| Compound | Symmetry | Functional | Result |
|---|---|---|---|
| monoclinic Zr3In8GeBr8Cl16 | C2, monoclinic | ML-r2SCAN+rVV10 | effective mass of a hole (m*h) 2.16 mₑ |
| La2AuTe4 | P21/c | ML-r2SCAN meta-GGA | effective mass of a hole (m*h) 0.66 mₑ |
| trigonal C6H4Cl2CrLi2 | P3, trigonal | ML-r2SCAN+rVV10 | effective mass of a hole (m*h) 16.3 mₑ |
| monoclinic Ca2CoCO6 | P21/c, monoclinic | ML-r2SCAN+U | effective mass of a hole (m*h) 3.7 mₑ |
| triclinic Na16SrCa7Sn8Se32 | P-1, triclinic | ML-r2SCAN+rVV10 | effective mass of a hole (m*h) 2.99 mₑ |
| monoclinic Ba2LaTc2N6 | C2/m, monoclinic | ML-r2SCAN meta-GGA | effective mass of a hole (m*h) 2.51 mₑ |
| trigonal PbAlBiO6 | P-31c, trigonal | ML-r2SCAN meta-GGA | effective mass of a hole (m*h) 3.6 mₑ |
| monoclinic Ca2GaAlO2(AsO4)2 | P21, monoclinic | ML-r2SCAN meta-GGA | effective mass of a hole (m*h) 6.7 mₑ |
| orthorhombic HgZnS2 | Pmn21, orthorhombic | ML-r2SCAN+rVV10 | effective mass of a hole (m*h) 0.72 mₑ |
| orthorhombic SrMgBiH | P212121, orthorhombic | ML-r2SCAN meta-GGA | effective mass of a hole (m*h) 0.51 mₑ |
| FrUSbO6 | Imma | ML-r2SCAN meta-GGA | effective mass of a hole (m*h) 2.27 mₑ |
| orthorhombic C12H12NaO12Y | C2221, orthorhombic | ML-r2SCAN+rVV10 | effective mass of a hole (m*h) 3.20 mₑ |
| hexagonal C9H14AgN5S3 | P63/m, hexagonal | ML-r2SCAN+rVV10 | effective mass of a hole (m*h) 5.8 mₑ |
| monoclinic KScZnS3 | P2, monoclinic | ML-r2SCAN+rVV10 | effective mass of a hole (m*h) 0.87 mₑ |
| trigonal KCaAcBr6 | P-31c, trigonal | ML-r2SCAN+rVV10 | effective mass of a hole (m*h) 5.4 mₑ |
| FrCsAgIrCl6 | Fm-3m | ML-r2SCAN+rVV10 | effective mass of a hole (m*h) 2.11 mₑ |
| tetragonal Li2HgSiO4 | I4/mmm, tetragonal | ML-r2SCAN meta-GGA | effective mass of a hole (m*h) 1.56 mₑ |
| orthorhombic K4Zn2SiGe | Amm2, orthorhombic | ML-r2SCAN meta-GGA | effective mass of a hole (m*h) 1.08 mₑ |
| Hg2GeCl6 | P-31m | ML-r2SCAN+rVV10 | effective mass of a hole (m*h) 1.47 mₑ |
| monoclinic Sr3ZnIrO6 | C2/c, monoclinic | ML-r2SCAN meta-GGA | effective mass of a hole (m*h) 3.20 mₑ |
| monoclinic Al6In2O13 | Pm, monoclinic | ML-r2SCAN meta-GGA | effective mass of a hole (m*h) 6.9 mₑ |
| orthorhombic BaPbGa4O8 | Imm2, orthorhombic | ML-r2SCAN meta-GGA | effective mass of a hole (m*h) 4.6 mₑ |
| monoclinic N8H14 | P21/c, monoclinic | ML-r2SCAN+rVV10 | effective mass of a hole (m*h) 5.8 mₑ |
| trigonal Ti2SnO5 | P-3, trigonal | ML-r2SCAN meta-GGA | effective mass of a hole (m*h) 0.78 mₑ |
| monoclinic C6H11N3 | C2/c, monoclinic | ML-r2SCAN+rVV10 | effective mass of a hole (m*h) 5.6 mₑ |
| tetragonal HAlO2 | I41/amd, tetragonal | ML-r2SCAN, averaged at 300 K, over all directions | average effective mass of holes 1.92 mₑ |
| cubic Rb2NpCl6 | Fm-3m, cubic | ML-r2SCAN+rVV10 | effective mass of a hole (m*h) 11.6 mₑ |
| rhombohedral KTaF6 | R-3, rhombohedral | ML-r2SCAN meta-GGA | effective mass of a hole (m*h) 20.8 mₑ |
| Cd2Mn(SO4)2 | P-1 | ML-r2SCAN+U | effective mass of a hole (m*h) 5.3 mₑ |
| tetragonal NH4AlGeO4 | I-4, tetragonal | ML-r2SCAN, averaged at 300 K, over all directions | average effective mass of holes 7.0 mₑ |
| rhombohedral AlGa4As5 | R3m, rhombohedral | ML-r2SCAN+rVV10 | effective mass of a hole (m*h) 0.45 mₑ |
| cubic FrBaPO4·6H2O | F-43m, cubic | ML-r2SCAN meta-GGA | effective mass of a hole (m*h) 14.6 mₑ |